A fitted model's guesses for materials that may not exist (not calculations)

RuGa2(111)/Ca2GeO4(010) | ML-r2SCAN+rVV10 with HSE06 band edges | E_v(RuGa2) - E_v(Ca2GeO4) 4.26 eV
C2CdN4Zn (I-42d) | ML-r2SCAN+rVV10 | formation energy from the elements -0.09 eV per atom
Fe2Sc (Fd-3m), (1 1 0) surface | ML-r2SCAN | vacuum work function 3.76 eV
BaCoF5 (P6_3/mmc) | ML-r2SCAN+U (remark: without LO-TO splitting) | maximum zone-center phonon frequency (no LO-TO splitting) 605 cm^-1
Ga12H14N4O3 (P-1) | ML-r2SCAN+rVV10 | electron band mass 1.03 m0
Mg2HgS3 (Fdd2), Hf on Mg's site, in the growth that favours it most | ML-r2SCAN with HSE06 band edges (remark: further charges may be stable) | formation energy for E_F in the middle of the band gap 1.08 eV
Zn8Se7S (F-43m), S vacancy, in the growth that favours it most | ML-r2SCAN with HSE06 band edges (remark: further charges may be stable) | formation energy for E_F in the middle of the band gap 1.79 eV
B32NiPt3 (R-3m), (12-32) surface | ML-r2SCAN | γ_surf 2.34 J m-2
YInO3/SrSnO3 heterojunction, coherently strained to (001)-oriented Ca0.5Pb0.5Zr0.5Sn0.5O3 | an ML model of a dielectric-dependent hybrid + spin-orbit coupling (remark: this method failed a lab check) | E_v(YInO3) - E_v(SrSnO3) 0.86 eV
Cu2NiO3 (I4/mmm), neutral O vacancy, O-rich | ML-r2SCAN | ΔE_f 2.33 eV
P-3m1 SnS2(0001) on Pnnm RuAs2(010), fit 2 | ML-r2SCAN+rVV10 (remark: this method failed a lab check) | W_sep 0.36 J m-2
Na2O3Ti (Pnma), neutral O vacancy, O-rich | ML-r2SCAN+rVV10 | ΔE_f 6.15 eV